According to ML-r²SCAN, cubic Fe23 Y6 (space group Fm3̄m) has a Drude plasma frequency of 2.6 eV.

According to ML-r²SCAN, triclinic Ga21 Ir13 La10 Pd1 Y1 (space group P1) has a Drude plasma frequency of 2.3 eV.

According to ML-r²SCAN, MoNi5 (space group Cmmm) has a Drude plasma frequency of 3.5 eV.

According to an ML model of the bands' velocities (r2SCAN, with PBEsol's spin-orbit correction), tetragonal Au3 Ga2 Mo2 Na1 Nb3 (space group P4mm) has a r2SCAN plasma frequency of 3.5 eV.

According to ML-r²SCAN, monoclinic Eu1 O6 Sr2 U1 (space group P2₁/c) has a Drude plasma frequency of 0.3 eV.

At the ML-r²SCAN level, Zr5Nb7SnB7Au14 (space group Cmme) shows a Drude plasma frequency of 3.1 eV.

At the ML-r²SCAN level, orthorhombic ordered Mo₁.₅W₁.₅B₂ (space group Amm2) shows a Drude plasma frequency of 5.7 eV.

According to ML-r²SCAN, monoclinic Ni3 Sn4 (space group C2/m) has a Drude plasma frequency of 5.0 eV.

At the ML-r²SCAN level, hexagonal Sn2 Y6 Zn1 (space group P6̄2m) shows a Drude plasma frequency of 2.2 eV.

At the ML-r²SCAN level, tetragonal Au6 Ga3 La3 Mg3 Ni7 Sc1 (space group P4/mmm) shows a Drude plasma frequency of 4.0 eV.

According to ML-r²SCAN, Ni2P4PtW (space group C222) has a Drude plasma frequency of 3.2 eV.

According to ML-r²SCAN, trigonal Ba1 In2 Si2 (space group P3̄m1) has a Drude plasma frequency of 1.9 eV.